Properties predicted by machine learning for materials that may not exist.

Compound & Symmetry & Theory & Room-temperature resistivity [μΩ cm] \\
\hline
intermetallic SrAu3Al2 & P-1 & ML-PBEsol & 34.1 \\
intermetallic Mo2OsBi & P6_3/mmc & ML-PBEsol & 46.0 \\
ThMn2 & C2/m & ML-PBEsol+SOC & 146 \\
Mg9Ti14N16 & P-3m1 & ML-PBEsol & 37.1 \\